AuTaSc [Amm2] was studied in ML-GGA-PBEsol, where its B0 equals 140 GPa. CuCaSi₃ [R3m] was studied in ML-r²SCAN, where its shear modulus μ equals 45.7 GPa. Within ML-r²SCAN, CoWZn4 [P42/mmc] is found to have an ωp of 3.55 eV. a-Ge₀.₆₃Ga₀.₂₃Zn₀.₁₄O₁.₇₄₅ was studied in ML-r2SCAN+rVV10 (remark: a learned potential made the glass), where its energy of formation equals -1.76 eV/atom. In (001)/Pd₂Si (101̄0) was studied in ML-r2SCAN+rVV10 (remark: this method failed a lab check), where its interfacial work of separation equals 2.08 J/m^2. Within ML-r2SCAN+rVV10, a-Hf₀.₇₅Nb₀.₁₃Si₀.₁₂O₂.₀₆₅ (remark: a learned potential made the glass) is found to have a mass per unit volume of 7.89 g/cm^3. Within ML-r²SCAN, Sc₃C₄ [P4/mnc] (remark: without LO-TO splitting) is found to have an ω_max(Γ) of 1588 cm-1. Within ML-HSE, ZrRuIrAl [F-43m] is found to have an electronic contribution to the dielectric constant of 27.8. Within ML-r²SCAN, Ti₂AlN on a CdTe (001) substrate is found to have a γ_int of -0.46 J/m^2. RhMnSe₂ [P3m1] was studied in ML-r2SCAN+rVV10, where its ωp equals 2.45 eV. Within ML-r²SCAN, the (001) facet of AuCr [P4/nmm] is found to have a WF of 4.69 eV. monolayer h-BN on Ti3C2Cl2 was studied in ML-r2SCAN+rVV10, where its unrelaxed separation energy per unit area equals 0.26 J/m^2. Within ML-RPBE, the (301) facet of Cu₈Zr [I4/mmm] is found to have a RPBE adsorption energy of Cl of -1.77 eV. Within ML-r2SCAN+rVV10, the (110) facet of TcNbTe [F4̄3m] is found to have an IP of 3.98 eV. a-Ti₀.₅₇Si₀.₁₃B₀.₃ was studied in ML-r²SCAN (remark: a learned potential made the glass; the modulus is about 15% above a fully relaxed glass's), where its Young's modulus of elasticity equals 184 GPa. SrZn2Se3 [Cc] was studied in ML-r2SCAN and r2SCAN+rVV10, where its static dielectric constant equals 11.6.